Ta$_{5}$N$_{6}$(0001)/HfGe$_{2}$(021) by ML-r²SCAN+rVV10 → contact potential -0.95 eV
NbAu$_{2}$(10$\bar{1}$0)/Co$_{2}$Al$_{9}$(101) by ML-r²SCAN+rVV10 → contact potential 0.04 eV
Li(100)/Cr$_{2}$AlC(0001) by ML-r²SCAN+rVV10 → contact potential -1.72 eV
DyH$_{2}$(110)/Nb$_{4}$AlC$_{3}$(0001) by ML-r²SCAN+rVV10 → contact potential -2.64 eV